# Predictions of a model fitted to DFT

| compound | symmetry | system | functional | remark | result |
|---|---|---|---|---|---|
| hexagonal Co(10-10)/CaI2(0001) Schottky contact | - | - | ML-r2SCAN+rVV10 with HSE06 band edges | this method failed a lab check | n-type SBH 1.11 eV |
| triclinic Ra4RbB3N6 | P1 | - | ML-DFT (r2SCAN) | - | E_f -0.98 eV/atom |
| cubic Ga3Rh3Ge4 | Im-3m | - | ML-DFT (r2SCAN) | - | ω_p 3.50 eV |
| orthorhombic Bi2O2Te | Immm | - | ML-r2SCAN+rVV10 | - | electron band mass 0.189 m0 |
| Pt3Sn(111) contact to 1L PbI2 | - | - | ML-r2SCAN+rVV10 with HSE06 band edges | this method failed a lab check | n-type SBH 0.56 eV |
| In2AlP3 | I-4m2 | - | ML-DFT (r2SCAN) | - | estimated electronic band gap 1.76 eV |
| Sc6CdGaC2 | P2/m | - | ML-DFT (r2SCAN) | - | E_f -0.58 eV/atom |
| monoclinic AgMg11Ba | C2/m | Ba and Ag on each other's sites, charge: 0 | ML-DFT (r2SCAN) | - | swap energy ΔE_swap for two nearby atoms 2.15 eV |
| monoclinic Zn4RbSbTe3O16 | P2/m | - | ML-DFT (r2SCAN) | - | electronic dielectric constant 3.64 |
| orthorhombic HfO2 | Pbca | Ta_Hf center, in the growth limit that most favours this defect | ML-r2SCAN with HSE06 band edges | further charges may be stable | E_form (E_F at midgap) -0.56 eV |
| Cd(0001)/HfO2(110) (polar orthorhombic hafnia structure) interface | - | - | ML-r2SCAN+rVV10 with HSE06 band edges | - | n-type SBH 2.49 eV |
| trigonal U2SrSe3 | P-3m1 | - | ML-r2SCAN+rVV10 | - | ω_p 1.56 eV |
| monolayer SnS2 on Tl(0001) | - | - | ML-r2SCAN+rVV10 with HSE06 band edges | this method failed a lab check | n-type SBH 0.15 eV |
| tetragonal Mo2MnP5O18 | P-4m2 | - | ML-r2SCAN+U | - | bulk modulus B_0 71 GPa |
| Zr3Si2 on F-terminated diamond(001) | - | - | ML-r2SCAN with HSE06 band edges | this method failed a lab check | n-type SBH 0.42 eV |
| orthorhombic Bi2Ca9S6 | Cmc2_1 | - | ML-r2SCAN+rVV10 | - | E_f -1.96 eV/atom |